A fitted model's guesses (not first-principles results).

Crystal	Symmetry	Theory	Optical dielectric constant (imaginary part, 633 nm)
InW$_2$Rh$_4$	I-4, #82	ML-r2SCAN	34.1
Ag$_5$AsCo$_6$	C2/m, #12	ML-r2SCAN	18.9
La$_2$MgAu$_3$Zn$_4$	P-4m2, #115	ML-r2SCAN	12.4
TaOs$_4$V$_3$	Pmmm, #47	ML-r2SCAN	32.2
YScMg4	Immm	ML-r2SCAN	12.8
Zr$_2$RuPd$_3$Si$_4$	P-4m2, #115	ML-r2SCAN	22.5
Sr$_2$Pd$_2$Sn	C2/c, #15	ML-r2SCAN	15.1
Ca4Zn12Ni6GePd3	P1	ML-r2SCAN	16.1